Surrogate-model predictions

Task: estimate the surrogate r2SCAN+rVV10 result for tetragonal MnIr(110) on pyrochlore La₂Zr₂O₇(110) (remark: this method failed a lab check: work of separation).
Answer: work of separation per unit area 1.23 J/m²

Q: What does surrogate r2SCAN+rVV10 give for AlB2-type YbSi₂(112̄0) on hexagonal Hf₂S(101̄2)?
A: The work of separation per unit area is 2.48 J/m².

Q: What does surrogate r2SCAN+rVV10 give for Fd-3m LaRu2(100) on Im-3m Nb(100)?
A: The work of separation per unit area is 4.51 J/m².

Task: estimate the surrogate r2SCAN+rVV10 result for orthorhombic CuTe(001) on orthorhombic Nb₂B₃(010).
Answer: work of separation per unit area 2.04 J/m²

Task: estimate the surrogate r2SCAN+rVV10 result for B2 HoRh(110) on rock-salt KI(100) (remark: this method failed a lab check: work of separation).
Answer: work of separation per unit area 0.54 J/m²

Task: estimate the surrogate r2SCAN+rVV10 result for fcc Cu(100) on bcc Na(100).
Answer: work of separation per unit area 1.16 J/m²

Q: What does surrogate r2SCAN+rVV10 give for tetragonal NbP(001) on tetragonal NiF₂(100) (remark: this method failed a lab check: work of separation)?
A: The work of separation per unit area is 1.32 J/m².

Q: What does surrogate r2SCAN+rVV10 give for P6/mmm YSi2(10-11) on Pm-3m AuZn(111)?
A: The work of separation per unit area is 1.93 J/m².

Q: What does surrogate r2SCAN+rVV10 give for apatite Ca₅P₃O₁₂F(112̄0) on tetragonal TlInSe₂(100)?
A: The work of separation per unit area is 0.39 J/m².

Task: estimate the surrogate r2SCAN+rVV10 result for Fm-3m Ir(100) on Pnma NdScO3(001) (remark: this method failed a lab check: work of separation).
Answer: work of separation per unit area 2.23 J/m²

Q: What does surrogate r2SCAN+rVV10 give for the interface between Au(001) and SrF₂(111) (remark: this method failed a lab check: a work of adhesion's change between two substrates)?
A: The interface separation energy is 0.48 J/m².

Q: What does surrogate r2SCAN+rVV10 give for C15 HfMo₂(110) on orthorhombic In₄Te₃(010) (remark: this method failed a lab check: work of separation)?
A: The work of separation per unit area is 1.96 J/m².

Q: What does surrogate r2SCAN+rVV10 give for P63/mmc La(0001) on F-43m BP(110) (remark: this method failed a lab check: work of separation)?
A: The work of separation per unit area is 2.54 J/m².

Task: estimate the surrogate r2SCAN+rVV10 result for pyrite-type PdSb₂(110) on rhombohedral RbTbSe₂(101̄4) (remark: this method failed a lab check: work of separation).
Answer: work of separation per unit area 0.62 J/m²

Task: estimate the surrogate r2SCAN+rVV10 result for hexagonal Ho(101̄0) on hexagonal MoN(101̄0).
Answer: work of separation per unit area 3.86 J/m²

Task: estimate the surrogate r2SCAN+rVV10 result for rhombohedral RbLuSe₂(0001) on cubic SrZrO₃(100).
Answer: work of separation per unit area 0.41 J/m²

Task: estimate the surrogate r2SCAN+rVV10 result for Fm-3m Pd(100) on Pm-3m TmIn3(100).
Answer: work of separation per unit area 3.92 J/m²

Q: What does surrogate r2SCAN+rVV10 give for Pnma IrSi(010) on P63/mmc InGaO3(11-20) (remark: this method failed a lab check: work of separation)?
A: The work of separation per unit area is 2.46 J/m².

Q: What does surrogate r2SCAN+rVV10 give for rhombohedral Pd₂₀Te₇(011̄2) on cubic YP(100)?
A: The work of separation per unit area is 1.73 J/m².

Task: estimate the surrogate r2SCAN+rVV10 result for the interface between Sr(001) and Ti-terminated Ti₅Si₃(101̄1) (remark: this method has passed no lab check, and failed one on pairs that react).
Answer: interface separation energy 1.68 J/m²

Task: estimate the surrogate r2SCAN+rVV10 result for cubic LaRu₂(111) on tetragonal HgCdTe₂(001) [zincblende (100)] (remark: this method failed a lab check: work of separation).
Answer: work of separation per unit area 2 J/m²

Q: What does surrogate r2SCAN+rVV10 give for P-3m1 Ti2O(10-10) on Pnma SrCaGe(100) (remark: this method failed a lab check: work of separation)?
A: The work of separation per unit area is 1.7 J/m².

Q: What does surrogate r2SCAN+rVV10 give for fcc Pt(110) on hexagonal Ho(0001)?
A: The work of separation per unit area is 5.65 J/m².

Task: estimate the surrogate r2SCAN+rVV10 result for I4/mcm Ta2Si(112) on P63/mmc Hf(0001).
Answer: work of separation per unit area 4.31 J/m²

Task: estimate the surrogate r2SCAN+rVV10 result for B2 HoRh(100) on monoclinic Nb₂Se₃(101̄).
Answer: work of separation per unit area 2.21 J/m²

Q: What does surrogate r2SCAN+rVV10 give for rhombohedral Ga₂O₃(0001) on hexagonal BaAgP(0001)?
A: The work of separation per unit area is 1.28 J/m².

Task: estimate the surrogate r2SCAN+rVV10 result for P6/mmm ZrB2(11-20) on P63/m Nb3S4(11-20).
Answer: work of separation per unit area 2.05 J/m²

Q: What does surrogate r2SCAN+rVV10 give for cubic LaSe(100) on orthorhombic Sr₂Sn(001) (remark: this method failed a lab check: work of separation)?
A: The work of separation per unit area is 0.84 J/m².

Q: What does surrogate r2SCAN+rVV10 give for trigonal Pr₂O₂S(0001) on rhombohedral Bi₂Te₃(0001)?
A: The work of separation per unit area is 0.35 J/m².

Task: estimate the surrogate r2SCAN+rVV10 result for hexagonal AlB₂(0001) on trigonal Sb₂Te(0001).
Answer: work of separation per unit area 0.56 J/m²

Q: What does surrogate r2SCAN+rVV10 give for Fm-3m NbN(100) on Fm-3m InTe(100)?
A: The work of separation per unit area is 1.34 J/m².

Q: What does surrogate r2SCAN+rVV10 give for tetragonal NbAs(001) on tetragonal ThOTe(001) (remark: this method failed a lab check: work of separation)?
A: The work of separation per unit area is 1.68 J/m².